Surrogate-model predictions

Crystal, Symmetry, System, Theory, Remark, Result
monoclinic HfO2, -, "manganese atom at an interstitial site paired with an extra, interstitial nickel atom", ML-predicted HSE06, shallow levels aren't counted, position of the +5/+4 level above the VBM 1.61 eV
β-Ga2O3, -, Hf_Ga-La_Ga pair, ML-predicted HSE06, shallow levels aren't counted, position of the +2/+1 level above the VBM 0.32 eV
α-Al2O3, -, F_O-Mn_i pair, estimated HSE06, shallow levels aren't counted, transition level above valence band (+2/+1) 4.86 eV
α-quartz SiO2, -, Na_Si substitutional defect in the first coordination shell of Ga substituting for Si, surrogate HSE06, shallow levels aren't counted, ε(0/-1) above the valence band maximum 2.21 eV
h-BN, P63/mmc, nearest-neighbour pair of Ge occupying one B site and S at a site normally held by N, ML-HSE06, shallow levels aren't counted, transition level above valence band (+2/+1) 1.54 eV
4H-SiC, P63mc, chlorine in place of one silicon atom paired with a carbon vacancy, ML-estimated HSE06, shallow levels aren't counted, transition level above valence band (0/-1) 2.46 eV